Rough figures, taken from calculations and perturbed at random

monoclinic HfO2, Cu interstitial carrying total charge +2, unpaired electrons: 1 / approximate r2SCAN / hopping barrier for long-range diffusion (in all three dimensions) 2.74 eV
diamond cubic Si (space group Fd-3m), Pt at a site normally held by Si as a nearest neighbour of the Ga-on-Si substitution / approximate HSE06 / binding energy of the complex formed via Ga_Si(-1) + Pt_Si(+2) → Ga_Si–Pt_Si(+1) 0.77 eV